Estimates, from a fitted model

For each compound: ML-estimated c lattice parameter [ångströms]; ML-estimated ΔH_f [eV/at.]; ML-estimated bulk modulus [gigapascals]
V1.13Se0.64Te1.36 (No. 164): 9.06, -0.55, 41
Mn2.69Ni0.0496Fe0.5704Ge (No. 194): 5.40, -0.17, 90
Yb2AlPd2 (No. 127): 4.350, -0.85, 80
Ca1.96Ba0.04CuO2Cl2 (No. 139): 15.68, -2.41, 62
Sr2CrO3MnP (No. 129): 15.24, -2.32, 90
Eu0.02Tm0.98CoCa0.01O2 (R-3m): 17.64, -2.70, 150
LaGeRu (P-62m): 6.27, -0.71, 75
YbGe4Pd9 (I4/mcm): 6.54, -0.64, 150
ScB2Rh2N (No. 139): 8.12, -0.84, 240
RbKMoP2O9 (No. 170): 11.28, -2.39, 35
Sr4Mn2NiO9 (No. 150): 10.73, -2.57, 130
Au6Al2Fe (No. 189): 4.894, -0.21, 140
ErCo3C3 (No. 194): 8.21, -0.21, 190
Ba1.1La0.9MnO4 (No. 139): 13.34, -2.99, 110
VCoPt3 (No. 194): 6.61, -0.28, 240
Mn2Cr (No. 194): 6.18, -0.07, 140
Ba2TaGaS6 (No. 194): 11.17, -1.65, 54
La3ZrP5 (No. 193): 7.75, -1.55, 80
TaAl8Fe4 (No. 139): 7.22, -0.34, 150
KNbMo2O8 (No. 164): 7.78, -2.32, 28
GeNiCu2S4 (No. 121): 10.39, -0.44, 79
RbMnGaF6 (P321): 7.01, -3.01, 51
LiEu2H7Ru (No. 194): 7.40, -0.61, 45
In7NiPt2 (No. 139): 8.49, -0.39, 100